{"formula": "Zn2Mn3O8", "sg": "#212", "xc": "ML-r2SCAN+U", "remark": "without LO-TO splitting", "highest Γ-point phonon frequency [cm⁻¹]": 720}
{"formula": "BaHfTi2O7", "sg": "#4", "xc": "ML-r2SCAN", "remark": "without LO-TO splitting", "highest Γ-point phonon frequency [cm⁻¹]": 849}
{"formula": "Ca3Ga2Ti3O12", "sg": "#230", "xc": "ML-r2SCANh", "remark": "without LO-TO splitting", "highest Γ-point phonon frequency [cm⁻¹]": 857}
{"formula": "SnGeRu2S2", "sg": "#14", "xc": "ML-r2SCAN", "remark": "without LO-TO splitting", "highest Γ-point phonon frequency [cm⁻¹]": 413}
{"formula": "Ti3TeCl7", "sg": "#143", "xc": "ML-r2SCAN+U+rVV10", "remark": "without LO-TO splitting", "highest Γ-point phonon frequency [cm⁻¹]": 355}
{"formula": "Ir4Co7Ge6", "sg": "#229", "xc": "ML-r2SCAN", "remark": "without LO-TO splitting", "highest Γ-point phonon frequency [cm⁻¹]": 287}
{"formula": "Nb2GaB", "sg": "#194", "xc": "ML-r2SCAN", "remark": "without LO-TO splitting", "highest Γ-point phonon frequency [cm⁻¹]": 637}
{"formula": "MgCdSi2P4", "sg": "#82", "xc": "ML-r2SCAN", "remark": "without LO-TO splitting", "highest Γ-point phonon frequency [cm⁻¹]": 481}
{"formula": "Zn(OH)2", "sg": "P-3m1", "xc": "ML-r2SCAN+rVV10", "remark": "without LO-TO splitting", "highest Γ-point phonon frequency [cm⁻¹]": 3775}
{"formula": "GdMgO2(O2)", "sg": "Cm", "xc": "ML-r2SCAN", "remark": "without LO-TO splitting", "highest Γ-point phonon frequency [cm⁻¹]": 1166}
{"formula": "SrGeMo2PbO11", "sg": "#2", "xc": "ML-r2SCAN+rVV10", "remark": "without LO-TO splitting", "highest Γ-point phonon frequency [cm⁻¹]": 887}
{"formula": "Sc2MoN4", "sg": "#160", "xc": "ML-r2SCAN", "remark": "without LO-TO splitting", "highest Γ-point phonon frequency [cm⁻¹]": 839}
{"formula": "Sr2HfSnO6", "sg": "#14", "xc": "ML-r2SCAN", "remark": "without LO-TO splitting", "highest Γ-point phonon frequency [cm⁻¹]": 787}
{"formula": "Ca5(InO3)3F", "sg": "Cm", "xc": "ML-r2SCAN", "remark": "without LO-TO splitting", "highest Γ-point phonon frequency [cm⁻¹]": 596}
{"formula": "YCuF5", "sg": "#15", "xc": "ML-r2SCAN", "remark": "without LO-TO splitting", "highest Γ-point phonon frequency [cm⁻¹]": 571}
{"formula": "La4PuMoO11", "sg": "Cmcm", "xc": "ML-r2SCAN+U", "remark": "without LO-TO splitting", "highest Γ-point phonon frequency [cm⁻¹]": 775}
{"formula": "HfNbC", "sg": "#129", "xc": "ML-r2SCAN", "remark": "without LO-TO splitting", "highest Γ-point phonon frequency [cm⁻¹]": 624}
{"formula": "Li3CuPu4O12", "sg": "#1", "xc": "ML-r2SCAN", "remark": "without LO-TO splitting", "highest Γ-point phonon frequency [cm⁻¹]": 669}
{"formula": "BaSb2TlO6", "sg": "P-1", "xc": "ML-r2SCAN+U", "remark": "without LO-TO splitting", "highest Γ-point phonon frequency [cm⁻¹]": 704}
{"formula": "HfVBr6", "sg": "#162", "xc": "ML-r2SCAN+U+rVV10", "remark": "without LO-TO splitting", "highest Γ-point phonon frequency [cm⁻¹]": 254}
{"formula": "SrPbZrTiO6", "sg": "#99", "xc": "ML-PBE0", "remark": "without LO-TO splitting", "highest Γ-point phonon frequency [cm⁻¹]": 817}
{"formula": "Zn2Ga2Te3", "sg": "#141", "xc": "ML-r2SCAN+rVV10", "remark": "without LO-TO splitting", "highest Γ-point phonon frequency [cm⁻¹]": 213}
{"formula": "BiFe2SbO8", "sg": "#65", "xc": "ML-r2SCAN", "remark": "without LO-TO splitting", "highest Γ-point phonon frequency [cm⁻¹]": 723}
{"formula": "HgBeO2", "sg": "#107", "xc": "ML-r2SCAN", "remark": "without LO-TO splitting", "highest Γ-point phonon frequency [cm⁻¹]": 832}
{"formula": "Ag2HgSiSe2O2", "sg": "#5", "xc": "ML-r2SCAN", "remark": "without LO-TO splitting", "highest Γ-point phonon frequency [cm⁻¹]": 896}
{"formula": "Bi4Zr3O12", "sg": "#2", "xc": "ML-r2SCAN", "remark": "without LO-TO splitting", "highest Γ-point phonon frequency [cm⁻¹]": 729}
{"formula": "lithium difluorophosphate (LiPO2F2)", "sg": "#15", "xc": "ML-r2SCAN", "remark": "without LO-TO splitting", "highest Γ-point phonon frequency [cm⁻¹]": 1207}
{"formula": "AgFe2Cr4O16", "sg": "P-1", "xc": "ML-r2SCAN", "remark": "without LO-TO splitting", "highest Γ-point phonon frequency [cm⁻¹]": 1013}
{"formula": "HoTiF7", "sg": "#14", "xc": "ML-r2SCAN0", "remark": "without LO-TO splitting", "highest Γ-point phonon frequency [cm⁻¹]": 722}
{"formula": "CdFeInTiO6", "sg": "#31", "xc": "ML-r2SCAN+U", "remark": "without LO-TO splitting", "highest Γ-point phonon frequency [cm⁻¹]": 747}
{"formula": "Sr9Cr3Ga4W2N20", "sg": "#31", "xc": "ML-r2SCAN", "remark": "without LO-TO splitting", "highest Γ-point phonon frequency [cm⁻¹]": 994}
{"formula": "HoBi2O4I", "sg": "#123", "xc": "ML-r2SCAN", "remark": "without LO-TO splitting", "highest Γ-point phonon frequency [cm⁻¹]": 537}